# Neural-network predictions for known or invented materials

crystal; symmetry; theory; remark; estimated minimum direct band gap [eV]
IrAs3O9; P-1, no. 2; ML-r2SCAN; -; 1.38
Ca12Bi7AlSi12O48; R-3; ML-r²SCANh; -; 4.33
KSr2Ga2F11; I4/mmm, no. 139; ML-r2SCAN; -; 7.17
ordered Hg0.5Zn0.5TiO3; R3, no. 146; ML-HSE06; -; 3.84
AtCl; Cmcm, no. 63; ML-HSE06; -; 2.45
NaBa(NH2)3; P2_1/c, no. 14; ML-HSE06; -; 3.53
ordered Sr0.5Ca0.5SiP2; I-4, no. 82; ML-HSE06; -; 1.86
Ag2CuAlO4; P2/m, no. 10; ML-r2SCAN; -; 0.71
LaHo3In4O12; P-3m1, no. 164; ML-HSE06; 4f levels left out; 3.82
C15H14ClNO3; P-1; ML-r²SCAN+rVV10; -; 2.71
Sr2YPaO6; Fm-3m, no. 225; ML-HSE06; -; 5.30
TiSi2N4; Pnma, no. 62; ML-r2SCAN; -; 1.98